formula; symmetry; method; result
UK2O2S2; C2/m; ML-r2SCAN+rVV10; VB1–VB2 splitting 0.161 eV
Nb2CSe; P63/mmc; ML-r²SCAN; cohesive energy per atom 6.53 eV/atom